Machine-learning estimates, not calculations

ML-r2SCAN meta-GGA run on bixbyite yttrium sesquioxide, diffusion of interstitial Pt, +1 charge state finished: migration barrier = 1.12 eV
ML-r2SCAN meta-GGA run on β-gallium sesquioxide, diffusion of interstitial Au, -1 charge state finished: migration barrier = 0.82 eV
estimated r2SCAN meta-GGA run on rhombohedral yttrium oxide fluoride, diffusion of interstitial Sn, +2 charge state finished: migration barrier = 2 eV
ML-predicted r2SCAN meta-GGA run on zinc-blende ZnSe, diffusion of interstitial Co, neutral finished: migration barrier = 0.39 eV
surrogate r2SCAN meta-GGA run on fcc gold, diffusion of the Li_{Au}-V_{Au} complex finished: migration barrier = 0.46 eV
surrogate r2SCAN meta-GGA run on tetragonal zirconium(IV) oxide, diffusion of interstitial Ni, +2 charge state finished: migration barrier = 2.15 eV
ML-r2SCAN meta-GGA run on rutile titanium(IV) oxide, diffusion of the F_{O}-V_{O} complex, +3 charge state finished: migration barrier = 0.94 eV
ML-r2SCAN meta-GGA run on 3C-carborundum, diffusion of the Sc_{Si}-V_{Si} complex, neutral finished: migration barrier = 5.52 eV
ML-estimated r2SCAN meta-GGA run on hcp cobalt metal, diffusion of the Si_{Co}-V_{Co} complex finished: migration barrier = 0.81 eV
surrogate r2SCAN meta-GGA run on cuprite red copper oxide, diffusion of interstitial Ag, +1 charge state finished: migration barrier = 0.27 eV
surrogate r2SCAN meta-GGA run on β-trisilicon tetranitride, diffusion of interstitial Zr, +1 charge state finished: migration barrier = 0.99 eV
estimated r2SCAN meta-GGA run on garnet Y3Al5O12, diffusion of interstitial Pd, neutral finished: migration barrier = 0.53 eV